Neural-network predictions for known or invented materials:

* Ni–Fe–B glass (56 at.% Ni, 16 at.% Fe and 28 at.% B): ML-r2SCAN (remark: a learned potential made the glass; the modulus is about 15% above a fully relaxed glass's) Young's modulus 156 GPa
* CuYFr2Cl6 (Fm-3m): ML-HSE06 predicted band gap 4.51 eV